Surrogate-model predictions

formula  symmetry  system  method  remark  result
HfZrO4  Pc  Re on Zr's site next to a vacancy of Zr, an ordered alloy  surrogate HSE06  shallow levels aren't counted  +2/-1 level, VBM-referenced 1.35 eV
monoclinic ZrO2  P21/c  nearest-neighbor pair of Si in place of one Zr atom and substitutional Al on the Zr sublattice  ML-HSE06  shallow levels aren't counted  thermodynamic 0/-1 level above the valence band 1.01 eV
bixbyite Sc2O3  -  complex of Ge substituting for Sc and N on the O site  estimated HSE06  shallow levels aren't counted  transition level above valence band (+3/+2) 1.61 eV
hexagonal GaN  -  Hf_Ga-Sn_Ga pair  surrogate HSE06  shallow levels aren't counted  +2/+1 ionization level above the VBM 3.09 eV